crystal & method & interface energy [J/m²] \\
\hline
Cr deposited on GaAs (110) & ML-r2SCAN & 1.7 \\
Hf$_2$Ga deposited on CdSe (10-10) & ML-r2SCAN & -0.1 \\
ZrNi$_3$ deposited on Si (001), with Se segregation & ML-r2SCAN & 0.3 \\
TaRu deposited on GaSb (110) & ML-r2SCAN & 0.4 \\
Y$_3$Si$_5$ deposited on BAs (110) & ML-r2SCAN & 0.1 \\
WB$_2$ deposited on InP (001) & ML-r2SCAN & 1.6 \\
La3In on Si(110), with segregated Ga & ML-r2SCAN & -0.9 \\
NbIr on Si(111) & ML-r2SCAN & -0.1 \\
Tb on Ga2AsP(001) & ML-r2SCAN & -3.6 \\
Zr$_3$Au deposited on Cd$_2$SeTe (110) & ML-r2SCAN & -0.1 \\
VSb$_2$ deposited on ZnO (0001) & ML-r2SCAN & 0.3 \\
TiB on InAlAs2(001) & ML-r2SCAN & 1.2 \\
La$_5$Si$_3$ deposited on O-terminated diamond (001) & ML-r2SCAN & -5.1 \\
MoNi$_3$ deposited on CdS (10-10) & ML-r2SCAN & 1.1 \\
V$_3$Pd deposited on AlGaSb$_2$ (110) & ML-r2SCAN & 0.6 \\
PdIn deposited on ZnO (000-1) & ML-r2SCAN & 1.1 \\